Estimates for ideal, clean interfaces

Within ML-r²SCAN+rVV10, Ti(0001)/SiO2(110) (rutile type) (remark: this method failed a lab check: a work of adhesion's change between two substrates) is found to have an interfacial work of separation of 2.5 J/m².